glassy Y/Ti-doped SiO$_2$ (13 cation % Y and 10 cation % Ti) by an ML model of a learned potential -> volumetric mass density 2.60 g/cm^3
amorphous Ge41Se59 by an ML model of a learned potential -> volumetric mass density 4.43 g/cm^3
glassy germanium-antimony-tellurium-selenium (19 at.% Ge, 21 at.% Sb, 8 at.% Te and 52 at.% Se) by an ML model of a learned potential -> volumetric mass density 4.81 g/cm^3
glassy La/Y-doped SiO$_2$ (14 cation % La and 4 cation % Y) by an ML model of a learned potential -> volumetric mass density 2.87 g/cm^3